Neural-network predictions for materials that may not exist

Na2BaO2 [P-3m1] by ML-r2SCAN+rVV10 -> electron effective mass m* 0.50 m0
CsRbLiH3 [P21/m] by ML-r²SCAN -> electron effective mass m* 0.68 m0
Zn2MoO5 [Immm] by ML-r²SCAN -> electron effective mass m* 1.36 m0
CuP2O6 [P42/mnm] by ML-HSE06 -> electron effective mass m* 6.8 m0
Ra3Mg2Mo4O17 [P21] by ML-r²SCAN -> electron effective mass m* 12.8 m0
LiZnAsSe4 [I-4] by ML-r²SCAN -> electron effective mass m* 0.85 m0
Ba2OsO6 [Fm-3m] by ML-r²SCAN -> electron effective mass m* 1.10 m0
MnGeOSe [Pca21] by ML-r²SCAN -> electron effective mass m* 1.51 m0